Machine-learning estimates, not calculations

{"compound": "TiAl(101) on Ru-ended RuSi(111) (caesium chloride structure)", "method": "ML-r2SCAN+rVV10", "remark": "this method has passed no lab check, and failed one on pairs that react", "work of separation [J/m²]": 4.04}
{"compound": "film of rock-salt ThGe(100) on hexagonal Ti(10-10)", "method": "ML-r2SCAN+rVV10", "work of separation [J/m²]": 2.86}
{"compound": "film of face-centered cubic Al(110) on tetragonal TaAs(103)", "method": "ML-r2SCAN+rVV10", "work of separation [J/m²]": 1.63}
{"compound": "film of tetragonal InGaP2(100) [zincblende (110)] on orthorhombic PdSe2(001)", "method": "ML-r2SCAN+rVV10", "work of separation [J/m²]": 0.45}